Approximate values: calculated results with some random noise added.

With the approximate HSE06 hybrid DFT functional, the pair binding energy (Fermi level at the valence band maximum, isolated defects minus complex) for Si$_\text{i}$-Ga$_\text{Si}$ in c-silicon (remark: Ga_Si–Si_i(+1) has rearranged away from the named sites) works out to 1.62 eV.
Going by approximate PBE0, the pair binding energy (N$_\text{O}^{-}$ + H$_\text{i}^{-}$ ⇌ (N$_\text{O}$-H$_\text{i}$)$^{2-}$, isolated defects minus complex) for H$_\text{i}$-N$_\text{O}$ in hexagonal lanthana should be about 0.05 eV.
In the approximate HSE06 hybrid DFT description of N$_\text{C}$-B$_\text{C}$ in 4H-silicon carbide, the pair binding energy (Fermi level at the valence band maximum, isolated defects minus complex) is 0.08 eV.
In the approximate HSE06 hybrid DFT description of Y$_\text{Zr}$-Y$_\text{Zr}$ in zircon-type ZrSiO$_{4}$, the pair binding energy (Y$_\text{Zr}^{-}$ + Y$_\text{Zr}^{0}$ ⇌ (Y$_\text{Zr}$-Y$_\text{Zr}$)$^{-}$, isolated defects minus complex) is about 0.00 eV.
When P$_\text{Si}$-F$_\text{O}$ in tetragonal zirconium silicate (I4$_{1}$/amd) (remark: the host may rearrange around F_O(-1)) is treated with approximate PBE0, the pair binding energy (F$_\text{O}^{-}$ + P$_\text{Si}^{+}$ ⇌ (F$_\text{O}$-P$_\text{Si}$)$^{0}$, isolated defects minus complex) is 1.6 eV.
In approximate HSE06 hybrid DFT, the pair binding energy (Fermi level at the conduction band minimum, isolated defects minus complex) associated with W$_\text{Hf}$-Si$_\text{Hf}$ in monoclinic hafnia (P2$_{1}$/c) (remark: some electrons of Si_Hf(-2) may be the host's own; some electrons of W_Hf(-3) may be the host's own) is about -0.54 eV.
If you need the pair binding energy (F$_\text{O}^{+}$ + Y$_\text{Hf}^{-}$ ⇌ (F$_\text{O}$-Y$_\text{Hf}$)$^{0}$, isolated defects minus complex) for Y$_\text{Hf}$-F$_\text{O}$ in zircon-type hafnium silicate, approximate PBE0 gives about 0.4 eV.
Checked the approximate r2SCAN meta-GGA pair binding energy (B$_\text{Si}^{-}$ + Va$_\text{Si}^{2-}$ ⇌ (B$_\text{Si}$-Va$_\text{Si}$)$^{3-}$, isolated defects minus complex) for Va$_\text{Si}$-B$_\text{Si}$ in 4H-silicon carbide (remark: B_Si–v_Si can rearrange into a lower defect; v_Si can rearrange into a lower defect) and got -0.6 eV.
The short answer is that the approximate PBE0 pair binding energy (Ta$_\text{Zr}^{0}$ + Y$_\text{Zr}^{-}$ ⇌ (Ta$_\text{Zr}$-Y$_\text{Zr}$)$^{-}$, isolated defects minus complex) for Y$_\text{Zr}$-Ta$_\text{Zr}$ in baddeleyite (zirconium dioxide) is 0.3 eV.
System: In$_\text{Ge}$-Ga$_\text{Ge}$ in alpha-germanium; functional: approximate HSE06 hybrid DFT; pair binding energy (Fermi level in the middle of the gap, isolated defects minus complex): about -1.23 eV.
Within the approximate HSE06 hybrid DFT approximation, the pair binding energy (Fermi level in the middle of the gap, isolated defects minus complex) for Pt on Si's site next to interstitial F in diamond cubic Si (Fd-3m) takes the value about 1.2 eV.
The entry for S$_\text{O}$-N$_\text{O}$ in alpha-quartz silica (P3$_{2}$21) records the approximate PBE0 pair binding energy (N$_\text{O}^{-}$ + S$_\text{O}^{0}$ ⇌ (N$_\text{O}$-S$_\text{O}$)$^{-}$, isolated defects minus complex) as about 0.2 eV.
This section concerns N$_\text{O}$-Hf$_\text{Al}$ in theta-aluminum oxide, whose pair binding energy (Hf$_\text{Al}^{-}$ + N$_\text{O}^{-}$ ⇌ (Hf$_\text{Al}$-N$_\text{O}$)$^{2-}$, isolated defects minus complex) in approximate PBE0 is 0.0 eV.
The pair binding energy (Ba$_\text{Hf}^{2-}$ + Nb$_\text{Hf}^{0}$ ⇌ (Ba$_\text{Hf}$-Nb$_\text{Hf}$)$^{2-}$, isolated defects minus complex) for Nb$_\text{Hf}$-Ba$_\text{Hf}$ in baddeleyite-type hafnia, according to approximate PBE0, is 0.26 eV.
The value we adopt for the approximate HSE06 hybrid DFT pair binding energy (Fermi level at the conduction band minimum, isolated defects minus complex) of N$_\text{B}$-Mg$_\text{B}$ in h-boron nitride (P6$_{3}$/mmc) (remark: Mg_B–N_B(-2) has rearranged away from the named sites; some electrons of Mg_B–N_B(-2) may be the host's own; the host may rearrange around Mg_B–N_B(-2); the host may rearrange around N_B(-1)) is 0.58 eV.
Modelling Ti$_\text{Mo}$-C$_\text{S}$ in 2H-molybdenum disulphide (P6$_{3}$/mmc) with approximate r2SCAN meta-GGA, one finds that the pair binding energy (C$_\text{S}^{0}$ + Ti$_\text{Mo}^{-}$ ⇌ (C$_\text{S}$-Ti$_\text{Mo}$)$^{-}$, isolated defects minus complex) is about 0.00 eV.
Checked the approximate HSE06 hybrid DFT pair binding energy (Nb$_\text{Zr}^{0}$ + Sc$_\text{Zr}^{-}$ ⇌ (Nb$_\text{Zr}$-Sc$_\text{Zr}$)$^{-}$, isolated defects minus complex) for Sc$_\text{Zr}$-Nb$_\text{Zr}$ in monoclinic zirconium dioxide and got -0.21 eV.
